compound & symmetry & functional & remark & result \\
\hline
monolayer InSe on Zn(0001) & - & ML-r²SCAN+rVV10 with HSE06 band edges & this method failed a lab check & electron Schottky barrier 0.2 eV \\
(100) CeAs6 surface & Pm-3m, #221 & ML-r²SCAN & - & electron work function 4.4 eV \\
(111) Th2Ga surface & I4/mcm, #140 & ML-r²SCAN & - & electron work function 3.4 eV \\
(100) AsBrF2 surface & Ama2, #40 & ML-r²SCAN & - & ionisation energy 7.6 eV \\